# ML estimates for real and hypothetical materials

Ru4Zn3Al [R-3m, No. 166] was studied in ML-DFT (r2SCAN), where its predicted band gap equals 0.00 eV.

YbMg2Zr4Ti2Si6 [P3m1, No. 156] was studied in ML-DFT (r2SCAN), where its predicted band gap equals 0.00 eV.